Estimated by a model fitted to DFT

Q: What does surrogate HSE06 give for a complex of a single Fe interstitial and one Zn atom in place of a host B atom at nearest-neighbour separation in zinc-blende BN (remark: shallow levels aren't counted)?
A: The ε(+1/0) above the valence band maximum is 2.48 eV.

Q: What does ML-estimated HSE06 give for a complex of Ta at a Hf site and a Ti_Hf substitution in HfO2 (Pca21) (remark: shallow levels aren't counted)?
A: The transition level above valence band (0/-1) is 4.82 eV.